Machine-learning estimates, not calculations

hexagonal Pt2Ge(10-10) deposited on rhombohedral AlF3(01-12)
functional: ML-r2SCAN+rVV10
remark: this method failed a lab check: work of separation
interfacial work of separation: 0.36 J m⁻²

cubic IrP3(100) deposited on cubic CsPbCl3(100)
functional: ML-r2SCAN+rVV10
interfacial work of separation: 0.38 J m⁻²

tetragonal YB4(001) deposited on orthorhombic Ti9Se2(010)
functional: ML-r2SCAN+rVV10
interfacial work of separation: 3.59 J m⁻²

W(110) on W5Si3(101)
functional: ML-r2SCAN+rVV10
remark: this method has passed no lab check, and failed one on pairs that react
interfacial work of separation: 4.97 J m⁻²

Pm-3m SrMg(100) on P63/mmc PtSn(10-11)
functional: ML-r2SCAN+rVV10
interfacial work of separation: 2.8 J m⁻²

TiAl(101) on BaO-ended BaSnO3(001)
functional: ML-r2SCAN+rVV10
remark: this method failed a lab check: a work of adhesion's change between two substrates
interfacial work of separation: 1.23 J m⁻²

orthorhombic CdP2(010) deposited on orthorhombic Si2N2O(110)
functional: ML-r2SCAN+rVV10
interfacial work of separation: 1.05 J m⁻²

trigonal La2O3(01-11) deposited on tetragonal CaWO4(001)
functional: ML-r2SCAN+rVV10
interfacial work of separation: 1.06 J m⁻²

cubic LaZn(110) deposited on cubic Co(111)
functional: ML-r2SCAN+rVV10
interfacial work of separation: 3.15 J m⁻²

CuAu(101) on ZrSi2(001)
functional: ML-r2SCAN+rVV10
remark: this method has passed no lab check, and failed one on pairs that react
interfacial work of separation: 2.59 J m⁻²

I4/mmm SrGa4(103) on Fm-3m TbTe(100)
functional: ML-r2SCAN+rVV10
interfacial work of separation: 0.99 J m⁻²

I4/mmm Pt2Si(112) on P63/mmc Hf(0001)
functional: ML-r2SCAN+rVV10
interfacial work of separation: 4.66 J m⁻²

tetragonal TaAs(103) deposited on cubic Ag(100)
functional: ML-r2SCAN+rVV10
interfacial work of separation: 1.67 J m⁻²

rhombohedral B13C2(01-12) deposited on hexagonal WC(11-20)
functional: ML-r2SCAN+rVV10
interfacial work of separation: 5.3 J m⁻²

W(110) [Im-3m] deposited on orthorhombic LaRhO3(100)
functional: ML-r2SCAN+rVV10
remark: this method failed a lab check: work of separation
interfacial work of separation: 4.41 J m⁻²

I-42m V3S(100) on Fm-3m TiC(100)
functional: ML-r2SCAN+rVV10
interfacial work of separation: 2.88 J m⁻²

P21/c Co2Al9(001) on P-4m2 InGaAs2(100) [zincblende (110)]
functional: ML-r2SCAN+rVV10
remark: this method failed a lab check: work of separation
interfacial work of separation: 1.48 J m⁻²

La(111) on PbO(001)
functional: ML-r2SCAN+rVV10
remark: this method failed a lab check: a work of adhesion's change between two substrates
interfacial work of separation: 0.62 J m⁻²

tetragonal GeO2(100) deposited on rhombohedral KNdTe2(10-11)
functional: ML-r2SCAN+rVV10
interfacial work of separation: 0.59 J m⁻²

R-3m Sb(0001) on I4/mcm Ta2B(101)
functional: ML-r2SCAN+rVV10
interfacial work of separation: 2.55 J m⁻²

cubic Cr3Si(111) deposited on cubic LaSb(100)
functional: ML-r2SCAN+rVV10
interfacial work of separation: 2.35 J m⁻²

monoclinic HfO2(10-1) deposited on monoclinic TiS3(001)
functional: ML-r2SCAN+rVV10
interfacial work of separation: 0.54 J m⁻²

cubic LaSe(100) deposited on cubic Y2Ti2O7(100)
functional: ML-r2SCAN+rVV10
remark: this method failed a lab check: work of separation
interfacial work of separation: 1.4 J m⁻²

orthorhombic LaAsTe(001) deposited on trigonal CaZn2P2(10-11)
functional: ML-r2SCAN+rVV10
interfacial work of separation: 0.84 J m⁻²

P63/mmc NiAs(10-11) on Cmcm Fe3Al2Si4(001)
functional: ML-r2SCAN+rVV10
interfacial work of separation: 3.52 J m⁻²

cubic ScRh3(100) deposited on cubic GaAs(100)
functional: ML-r2SCAN+rVV10
remark: this method failed a lab check: work of separation
interfacial work of separation: 3.67 J m⁻²

cubic PtAl(100) deposited on cubic ScSe(100)
functional: ML-r2SCAN+rVV10
interfacial work of separation: 1.64 J m⁻²

hexagonal AuSn(10-10) deposited on hexagonal SrPd5(11-21)
functional: ML-r2SCAN+rVV10
interfacial work of separation: 2.44 J m⁻²

hexagonal PdTe(10-10) deposited on orthorhombic Ti2Se(010)
functional: ML-r2SCAN+rVV10
interfacial work of separation: 2.2 J m⁻²

tetragonal Pt2Si(100) deposited on orthorhombic ZrGe2(010)
functional: ML-r2SCAN+rVV10
interfacial work of separation: 3.09 J m⁻²

cubic Ag(110) deposited on orthorhombic Ag2GeS3(110)
functional: ML-r2SCAN+rVV10
remark: this method failed a lab check: work of separation
interfacial work of separation: 1.11 J m⁻²

cubic Ca(110) deposited on orthorhombic Ir3Si4(100)
functional: ML-r2SCAN+rVV10
interfacial work of separation: 2.26 J m⁻²